Learned estimates of DFT results for possibly hypothetical materials

crystal & space group & theory & remark & result \\
\hline
amorphous Ca-Ti-La (13 at.% Ti and 9 at.% La, balance Ca) & - & ML-r2SCAN meta-GGA & a learned potential made the glass & per-atom formation energy 0.16 eV per atom \\
Ta2Sn & P4/nmm, no. 129 & ML-r²SCAN+rVV10 & - & unscreened plasma frequency 3.53 eV \\
amorphous Zr-B-W-Ta (24 at.% B, 7 at.% W and 5 at.% Ta, balance Zr) & - & ML-r2SCAN meta-GGA & a learned potential made the glass & density 7.51 g/cm^3 \\
RbClO3 & R3m, no. 160 & ML-r2SCAN meta-GGA & - & effective mass of a hole (m*h) 3.2 m_e \\